| compound | theory | remark | conduction band offset (barrier for electrons) [eV] |
|---|---|---|---|
| SiGe covered by BaS | ML-r2SCAN with hybrid band edges | a learned potential made the glass; this method failed a lab check | 1.20 |
| amorphous Ta1O1.82P0.45 on GaN | ML-r2SCAN with hybrid band edges | a learned potential made the glass; this method failed a lab check | 1.07 |